Neither calculated nor measured, every value below is a machine-learned model's estimate of what the named method would find. Some random noise has been added.

Applied to the iron-molybdenum pair (Fe(i)–Mo(i)) in Si, estimated HSE06 gives the pairing energy (neutral defects, energy cost of separating the pair) as 1.1 eV.
The short answer is that the estimated HSE06 interstitial binding energy (relative to the existing neutral cluster and a distant neutral interstitial, positive if bound) for a cluster of four Ga substituted next to a vacancy in diamond-cubic Ge (Fd-3m) with the Co_i defect attached is about 2.15 eV.
Estimated HSE06 predicts the binding energy for neutral defects (positive = bound) for Ga on Si's site next to interstitial B in zinc-blende SiGe (F-43m, an ordered alloy) to be 1.30 eV.
Within estimated HSE06, the interstitial binding energy (relative to the existing neutral cluster and a distant neutral interstitial, positive if bound) for the Cl_i defect trapped by a single C2V defect in diamond cubic silicon comes to 4.4 eV.
Applied to a vacancy decorated with one Ga on adjacent substitutional sites in diamond cubic Si after capturing an extra Ta atom between lattice sites (remark: all defects neutral), estimated HSE06 gives the incremental interstitial binding energy as 3.00 eV.
For a system consisting of the Nb interstitial bound to the vacancy-centred BV cluster in Ge, the estimated HSE06 interstitial trapping energy (energy before capture minus energy after, neutral charge states throughout) is 4.2 eV.
For reference, the estimated HSE06 Eb for neutral pair from neutral constituents (positive means attraction) for the Cu interstitial adjacent to the Ru interstitial (Cu_i–Ru_i) in α-germanium is about 0.6 eV.
At the estimated HSE06 level, the pair binding energy for neutral pair from neutral constituents (positive if bound) for a pair made of Si-site Ba and Ge-site Cd in zinc-blende SiGe (an ordered alloy) is 1.65 eV.
The predicted interstitial detachment energy (cost of moving the added interstitial far from the cluster, all species neutral) for the Te3V cluster in Si after capturing an extra Pt atom between lattice sites, using estimated HSE06, is 1.45 eV.
For W on Ge's site next to interstitial Al in diamond-cubic Ge (Fd-3m), we find the estimated HSE06 pair binding energy (neutral pair from neutral constituents, positive = bound) to be 1.91 eV.
Evaluating the association energy (neutral defects, positive means attraction) for Ti on Si's site next to interstitial Na in diamond cubic Si (Fd-3m) with estimated HSE06 gives 0.7 eV.
In the case of the (Ag_Ge–V_Ge) defect complex in α-Ge, the binding energy (positive means attraction) for neutral pair from neutral constituents from estimated HSE06 is 1.1 eV.
